All results below come from a machine-learned surrogate that estimates what the named method would give; none is a calculation or measurement. Some random noise has been added.

Estimated binding energy (positive if they attract) (between neutral defects) for interstitial N next to interstitial Ru in 2H-WSe2 (P63/mmc) (surrogate HSE06): about 2.3 eV.
Q: What is the surrogate r²SCAN interfacial work of separation (both surfaces relaxed, impurity retained by the one that binds it more strongly) for the Pd (111)/α-cristobalite-type SiO2 (101) boundary decorated with 2.4e14 atoms/cm² of nitrogen (remark: not checked against measurements)? A: 0.2 J/m^2.
The entry for the Ru (0001)/CdF2 (111) boundary decorated with hydrogen at 10.3 atoms per nm² (remark: this method failed a lab check: a work of adhesion's change between two substrates) records the surrogate r2SCAN+rVV10 work of separation after relaxation as 0.7 J/m^2.
The surrogate r²SCAN interfacial work of separation (both surfaces relaxed, impurity retained by the one that binds it more strongly) for In (101) on Mo2C (111) with phosphorus at a dose of 7.1e14 cm^-2 between them (remark: not checked against measurements) is 1.1 J/m^2.
Q: What is the surrogate HSE06 association energy (positive = bound) for neutral defects for Sb on O's site next to interstitial Cu in ceria (CeO2) (Fm-3m)? A: 1.9 eV.
Applied to a pair made of an O monovacancy and interstitial Co in wurtzite BeO (P6_3mc), surrogate HSE06 gives the binding energy (positive if they attract) (between neutral defects) as 3.54 eV.
Surrogate r²SCAN | NiAl (110) on MgF2 (110) with chromium at an areal density of 11.4 nm^-2 between them (remark: not checked against measurements) | separation energy per unit area (after relaxation, impurity kept on the side that minimizes the energy) | 0.53 J/m^2
Result for the Fe (110)/HfC (001) stack with silicon impurities at 5.3e14 cm⁻² between the layers (remark: not checked against measurements), surrogate r²SCAN level, relaxed work of separation (cost per unit area of detaching the film, with the impurity on the more favourable face): 3.1 J/m^2.
